Estimates from a network trained on simulations for materials that may not exist.

* Li3SbS3 [Pna21]: ML-HSE06 estimated E_gap 3.2 eV